Rough figures, taken from calculations and perturbed at random.

For a-HfO2 covered by crystalline Zn (remark: a learned potential made the glass), the ideal work of separation with unrelaxed surfaces expected from approximate DFT-r2SCAN is 0.83 J/m2.
For the work of separation without relaxation of RuAl (110)/monolayer MoSSe (S side down), approximate r2SCAN+rVV10 yields about 1.54 J/m2.
Based on approximate DFT-r2SCAN, the ideal work of separation with unrelaxed surfaces for a-HfSiO4 covered by largely disordered PdZr, interfacial oxygen 7 nm⁻² (remark: a learned potential made the glass) is estimated at 2.6 J/m2.
Question: For Ta3Ag on amorphous HfO2 (remark: a learned potential made the glass), what is the ideal work of separation with unrelaxed surfaces in approximate DFT-r2SCAN? Answer: about 1.2 J/m2.
